Calculated results with some random noise added

formula  space group  case  functional  remark  result
bixbyite In2O3  Ia-3  nearest-neighbour pair of C on the O sublattice and a single Ga atom replacing In  approximate HSE06  C_O–Ga_In(+6) may not be converged; C_O(+6) may not be converged  binding energy of the complex formed via C_O(+6) + Ga_In(0) → C_O–Ga_In(+6) 1.45 eV
β-Si3N4  -  complex of B substituting for Si and an extra, interstitial O atom  approximate HSE06  B_Si–O_i(0) can rearrange into a lower defect; B_Si–O_i can rearrange into a lower defect  fixed-charge binding energy (q = 0) 1.34 eV
alpha-Al2O3  R-3c  C_Al-O_i complex  approximate HSE06  -  neutral binding energy 2.91 eV
wurtzite GaN  -  F on N's site next to Li on Ga's site  approximate HSE06  -  binding energy (positive if they attract) (F_N(+2) + Li_Ga(-2) → F_N–Li_Ga(0)) 2.89 eV
cubic Sc2O3  Ia-3  Al on Sc's site next to Al on Sc's site  approximate HSE06  -  neutral-state association energy -0.21 eV
A-type La2O3  -  Ge on La's site next to interstitial H  approximate HSE06  some electrons of Ge_La–H_i(-3) may be the host's own; the host may rearrange around Ge_La–H_i(-3)  binding energy (positive if they attract) (Ge_La(-2) + H_i(-1) → Ge_La–H_i(-3)) -0.33 eV
α-quartz SiO2  -  Sn on Si's site next to a vacancy of Si  approximate HSE06  Sn_Si–v_Si(-1) can rearrange into a lower defect; Sn_Si–v_Si can rearrange into a lower defect  pair binding energy at total charge -1 3.14 eV
rutile SnO2  -  1NN complex of an empty O lattice site with the Zn-on-Sn substitution  approximate HSE06  -  binding energy for all-neutral constituents 5.57 eV
In0.5Ga0.5As, with In and Ga in alternate (001) planes (the real alloy is mostly random)  -  complex of sulfur in place of one arsenic atom and a V_Ga vacancy  approximate HSE06  v_Ga can rearrange into a lower defect  charge-conserving binding energy for S_As(+1) + v_Ga(-2) → S_As–v_Ga(-1) 1.22 eV
crystalline InGaZnO4, with Ga and Zn ordered in rows  -  1NN complex of the Mg-on-Zn substitution with substitutional Hf on the In site  approximate HSE06  -  energy released by the reaction Hf_In(+1) + Mg_Zn(0) → Hf_In–Mg_Zn(+1) -0.11 eV
4H-SiC  -  Al on Si's site next to interstitial C  approximate HSE06  -  complex binding energy with E_F at mid-gap 0.53 eV
beta-Ga2O3  C2/m  Al substituting for Ga paired with a Ga_i interstitial  approximate HSE06  -  binding energy of the +3 complex 0.27 eV
zinc-blende SiGe  -  Sn occupying one Ge site with one Sb atom in place of a host Si atom as its nearest neighbour, an ordered alloy  approximate HSE06  Sn_Ge(0) can rearrange into a lower defect  binding energy, neutral complex from neutral partners 0.09 eV
cubic BAs  -  Be on the B site next to a H atom at an interstitial site  approximate HSE06  -  pair binding energy (Be_B(-1) + H_i(-1) → Be_B–H_i(-2)) -0.59 eV
HfSiO4  I41/amd  B occupying one Si site next to P at a site normally held by Si  approximate HSE06  -  complex binding energy, B_Si(0) + P_Si(+1) → B_Si–P_Si(+1) -0.09 eV
Hf0.5Zr0.5O2 in hafnia's polar orthorhombic form, with Hf and Zr in alternate (001) planes  -  complex of La on the Hf sublattice and Sc at a site normally held by Hf at nearest-neighbour separation  approximate HSE06  -  binding energy (attraction positive) for La_Hf(-1) + Sc_Hf(-1) → La_Hf–Sc_Hf(-2) -0.58 eV
cuprite Cu2O  -  one Cl atom in place of a host O atom with a single Mg atom replacing Cu as its nearest neighbour  approximate HSE06  Cl_O–Mg_Cu(0) can rearrange into a lower defect; Cl_O–Mg_Cu can rearrange into a lower defect; the host may rearrange around Cl_O(-1)  energy released by the reaction Cl_O(-1) + Mg_Cu(+1) → Cl_O–Mg_Cu(0) 0.29 eV
2H-WSe2  -  vacant Se site immediately neighbouring P at a site normally held by Se  approximate HSE06  -  binding energy of the pair in charge state 0 -0.12 eV
silicon  -  As on Si's site next to S on Si's site  approximate HSE06  -  Fermi-level-dependent binding energy at mid-gap 0.99 eV
monoclinic HfO2  P21/c  Zr at a site normally held by Hf paired with the Si-on-Hf substitution at nearest-neighbour distance  approximate HSE06  -  binding energy associated with Si_Hf(-1) + Zr_Hf(0) → Si_Hf–Zr_Hf(-1) 0.01 eV
monoclinic ZrO2  -  Mg on Zr's site next to Mg on Zr's site  approximate HSE06  -  pair binding energy at total charge -2 0.41 eV
2H-WS2  P63/mmc  O_S-V_W complex  approximate HSE06  O_S–v_W(-3) may not be converged; v_W(-3) may not be converged  fixed-charge binding energy (q = -3) 0.22 eV
C  Fd-3m  beryllium at a carbon site next to a P_C substitution  approximate HSE06  -  association energy for Be_C(0) + P_C(+1) → Be_C–P_C(+1) 1.33 eV
wurtzite AlN  P63mc  Ca on Al's site next to Zn on Al's site  approximate HSE06  -  energy lowering upon pairing, Ca_Al(+1) + Zn_Al(0) → Ca_Al–Zn_Al(+1) 0.36 eV